Neural-network predictions for real and hypothetical materials.

## MgCu2Pd2Se4 [C2/m, monoclinic]
ML-r2SCAN results
optical reflectivity R at 633 nm: 42.0 %

## Sm2Zn5Sn [Cmcm]
ML-r2SCAN results
optical reflectivity R at 633 nm: 52.2 %

## Sr3Ga2Sn2 [Immm]
ML-r2SCAN results
optical reflectivity R at 633 nm: 43.7 %

## ordered Sc0.5Al0.5ZrN [P63/mmc, hexagonal]
ML-r2SCAN results
optical reflectivity R at 633 nm: 51.3 %

## BaFeTiS4 [Imma, orthorhombic]
ML-r2SCAN results
optical reflectivity R at 633 nm: 30.7 %

## Hf5Mg7Al3C9 [P1]
ML-r2SCAN results
optical reflectivity R at 633 nm: 39.8 %

## ZrNi4Pb4 [P42/nmc, tetragonal]
ML-r2SCAN results
optical reflectivity R at 633 nm: 57.4 %

## Ba3Ni2Sn7 [Cmmm, orthorhombic]
ML-r2SCAN results
optical reflectivity R at 633 nm: 54.7 %